Estimates only: a machine-learned model predicted what each named method would give, and no value below is a calculation or measurement. Some random noise has been added.

We consider aluminum at a site normally held by Ge at the boundary between Ge(001) and a film of Sb (arsenic type) (remark: an idealized interface), for which the ML-DFT (r2SCAN) segregation energy (dopant energy at the best interface site minus that inside the semiconductor) is -0.7 eV.
ML-DFT (r2SCAN) segregation energy per atom (most stable interface position minus a position inside the semiconductor) for Ir on Si(111) with substitutional beryllium at the interface (remark: an idealized interface): about -1.4 eV.
Property: dopant segregation energy (positive if the dopant prefers the semiconductor interior to every interface site); system: the Cu_i defect at an interface site in the Ca$_5$Ge$_3$/Ge(001) stack (remark: an idealized interface); ML-DFT (r2SCAN) value: -1.0 eV.
The interfacial segregation energy that ML-DFT (r2SCAN) assigns to an interstitial nitrogen atom at the junction of a-Sc$_{0.9}$Al$_{0.1}$O$_{1.5}$ and Si(001) (remark: an idealized interface; a learned potential made the glass) is -1.9 eV.
For a system consisting of a single sulfur atom replacing Si where GdSi (FeB type) meets Si(110) (remark: an idealized interface), the ML-DFT (r2SCAN) best-site segregation energy is -4.26 eV.
[ML-DFT (r2SCAN)] The interface segregation energy (referenced to the dopant inside the semiconductor, negative if the best interface site attracts it) for one vanadium atom in an interstitial position at the interface that Si(110) forms with LaGe (remark: an idealized interface) is about -2.37 eV.
In this work, the bulk-to-interface transfer energy (dopant energy at the best interface site minus that in the semiconductor) for selenium on a host lattice site at the boundary between Si(001) and a film of RhIn (remark: an idealized interface) at the ML-DFT (r2SCAN) level is -2.4 eV.
Evaluating the bulk-to-interface segregation energy for phosphorus at a site normally held by Ge at the Ge(001) face beneath a layer of a-La$_{0.6}$Al$_{0.4}$O$_{1.5}$ (remark: an idealized interface; a learned potential made the glass) with ML-DFT (r2SCAN) gives -1.4 eV.
This section concerns an interstitial manganese atom at the buried interface of NbB$_2$-covered Si(110) (remark: an idealized interface), whose bulk-to-interface segregation energy in ML-DFT (r2SCAN) is -2.3 eV.
The table lists the ML-DFT (r2SCAN) energy of segregation (dopant at the optimal interface site minus dopant in the semiconductor) for Y$_5$Ge$_3$ on Si(001) with the Be_Si substitutional defect at the interface (remark: an idealized interface) as about -1.9 eV.
In this work, the interfacial segregation energy (energy at the preferred interface site, taking the semiconductor interior as zero) for the Zr$_5$Si$_3$/Si(111) heterointerface hosting tellurium on a host lattice site (remark: an idealized interface) at the ML-DFT (r2SCAN) level is about -1.8 eV.
Within the ML-DFT (r2SCAN) approximation, the dopant segregation energy (best interface site relative to the semiconductor interior, negative if the interface is preferred) for an extra ruthenium atom between lattice sites located at the Si(111)/Sr boundary (remark: an idealized interface) takes the value -2.3 eV.
If you need the solute segregation energy (energy with the dopant at its preferred interface site less that with it in the semiconductor) for substitutional silicon on the Ge site where La meets Ge(110) (remark: an idealized interface), ML-DFT (r2SCAN) gives 0.05 eV.
Next is the carbon-on-Si substitution located at the Si(001)/a-SnO$_2$ boundary (remark: an idealized interface; a learned potential made the glass), where ML-DFT (r2SCAN) puts the segregation energy at about -1.8 eV.
The bulk-to-interface segregation energy for the Pd_i defect placed at the NbAl$_3$-on-Si(111) interface (remark: an idealized interface), according to ML-DFT (r2SCAN), is about -1.6 eV.
For gold at an interstitial site at the Si(001) face beneath a layer of Zn (remark: an idealized interface), we find the ML-DFT (r2SCAN) dopant segregation energy to be -3.17 eV.
ML-DFT (r2SCAN) | substitutional nitrogen placed at the Ca-on-Si(110) interface (remark: an idealized interface) | segregation energy per atom (most stable interface position minus a position inside the semiconductor) | -2.12 eV
